Estimated by a model fitted to DFT

Q: What does ML-HSE06 give for Mg_int(+2) in SiC (F-43m) (3C)?
A: The diffusion barrier is 2.54 eV.

Q: What does ML-estimated HSE06 give for the 1NN complex of Cu at an interstitial site with a single Ni interstitial in c-Si?
A: The energy lowering upon pairing, Cu_i(0) + Ni_i(0) → Cu_i–Ni_i(0) is 0.18 eV.

Task: estimate the ML-predicted HSE06 result for titanium on the copper site beside tin on the copper site in cuprite Cu2O.
Answer: binding energy (positive if they attract) (Sn_Cu(0) + Ti_Cu(+1) → Sn_Cu–Ti_Cu(+1)) 0.17 eV

Q: What does surrogate r2SCAN give for vacancy-assisted Ti on Zn sites (with V_Zn) [0] in zinc-blende ZnS?
A: The hopping barrier for long-range diffusion is 1.52 eV.

Q: What does surrogate HSE06 give for a nearest-neighbor pair of a copper atom occupying an aluminum site and boron substituting for aluminum in α-Al2O3 (remark: shallow levels aren't counted)?
A: The +2/+1 thermodynamic level (from VBM) is 0.36 eV.

Q: What does estimated HSE06 give for the nearest-neighbour pair of one Ni atom in an interstitial position and Be substituting for C in diamond?
A: The binding energy when E_F lies at the conduction band's bottom is 0.25 eV.

Q: What does surrogate HSE06 give for a nearest-neighbor pair of interstitial nickel and nitrogen replacing a germanium atom in germanium?
A: The energy lowering upon pairing, N_Ge(-1) + Ni_i(0) → N_Ge–Ni_i(-1) is 0.79 eV.

Task: estimate the estimated r2SCAN result for Re_Zn–V_Zn pair carrying total charge -1 in ZnSe (zinc-blende).
Answer: rate-limiting migration barrier 1.83 eV